Estimated by a model fitted to DFT

surrogate r2SCAN+rVV10 gives NbIr3(100) on top of LaZn5(10-10) an ideal work of separation (W_sep) of 4.4 J m⁻².
surrogate r2SCAN+rVV10 predicts that I4/mcm CoSn2(100) on P6/mmm NbB2(0001) has an ideal work of separation (W_sep) of 3.1 J m⁻².
surrogate r2SCAN+rVV10 predicts that Nb3B2(110) on top of YSb(100) has an ideal work of separation (W_sep) of 2.4 J m⁻².
surrogate r2SCAN+rVV10 predicts that InGaAs2(100) [zincblende (110)] on top of SrSnO3(001) has an ideal work of separation (W_sep) of 1.4 J m⁻².
surrogate r2SCAN+rVV10 gives Zr2Si(001) on top of ZnF2(100) (remark: this method failed a lab check: work of separation) an ideal work of separation (W_sep) of 2.8 J m⁻².
surrogate r2SCAN+rVV10 predicts that Al(001) deposited on tetragonal zirconia-structured ZrO2(001) (remark: this method failed a lab check: a work of adhesion's change between two substrates) has a separation work of 1.2 J m⁻².
surrogate r2SCAN+rVV10 gives NiSb2(110) on top of Al(100) an ideal work of separation (W_sep) of 2.2 J m⁻².
surrogate r2SCAN+rVV10 predicts that ScPO4(110) on top of BaSnO3(100) has an ideal work of separation (W_sep) of 1 J m⁻².
surrogate r2SCAN+rVV10 predicts that K(110) deposited on NbN(001) (remark: this method has passed no lab check, and failed one on pairs that react) has a separation work of 0.7 J m⁻².
surrogate r2SCAN+rVV10 gives In(101) deposited on CaTiO3(100) (remark: this method failed a lab check: a work of adhesion's change between two substrates) a separation work of 0.6 J m⁻².
surrogate r2SCAN+rVV10 gives Pm-3m YZn(111) on Fm-3m Ca(111) an ideal work of separation (W_sep) of 1.6 J m⁻².
surrogate r2SCAN+rVV10 gives hexagonal NbN(10-10) on top of ScTe(10-11) an ideal work of separation (W_sep) of 2.1 J m⁻².
surrogate r2SCAN+rVV10 gives PtSe2(0001) on top of ZrRu(110) an ideal work of separation (W_sep) of 2.2 J m⁻².
surrogate r2SCAN+rVV10 gives Pnma NiSi(001) on P6/mmm LaCu2(10-11) an ideal work of separation (W_sep) of 3 J m⁻².
surrogate r2SCAN+rVV10 gives Pmmn CuTe(001) on R-3m RbHoS2(10-11) (remark: this method failed a lab check: work of separation) an ideal work of separation (W_sep) of 0.2 J m⁻².
surrogate r2SCAN+rVV10 gives P63/mmc InSe(0001) on C2/m BiSe2(10-1) an ideal work of separation (W_sep) of 0.2 J m⁻².
surrogate r2SCAN+rVV10 predicts that Ni3Si(110) on top of Pb(111) has an ideal work of separation (W_sep) of 2.8 J m⁻².
surrogate r2SCAN+rVV10 predicts that Fd-3m HfW2(100) on P4/mmm CoPt(101) has an ideal work of separation (W_sep) of 4.5 J m⁻².
surrogate r2SCAN+rVV10 gives Nb2O5(001) on top of Ag2GeO3(011) an ideal work of separation (W_sep) of 0.9 J m⁻².
surrogate r2SCAN+rVV10 predicts that YFeO3(001) on top of RbO(011) has an ideal work of separation (W_sep) of 0.5 J m⁻².
surrogate r2SCAN+rVV10 predicts that Cu(110) on top of PtSe2(0001) has an ideal work of separation (W_sep) of 1.3 J m⁻².
surrogate r2SCAN+rVV10 gives Fm-3m TaN(100) on I4/mcm TlSe(211) (remark: this method failed a lab check: work of separation) an ideal work of separation (W_sep) of 1.5 J m⁻².
surrogate r2SCAN+rVV10 predicts that Pm-3m TiTc(110) on Pm-3n Mo3Ga(110) has an ideal work of separation (W_sep) of 4.9 J m⁻².
surrogate r2SCAN+rVV10 predicts that MoC(11-20) on top of Ta3Al2C(110) has an ideal work of separation (W_sep) of 4.4 J m⁻².